{"formula": "Sn₂₁Ge₁₃Te₆₆ glass (at.%)", "xc": "ML-r2SCAN+rVV10", "remark": "a learned potential made the glass", "modulus of elasticity in tension [GPa]": 24}
{"formula": "monolayer HfSe2 on Tl(0001)", "xc": "ML-r2SCAN+rVV10", "unrelaxed work of separation W_sep [J/m2]": 0.5}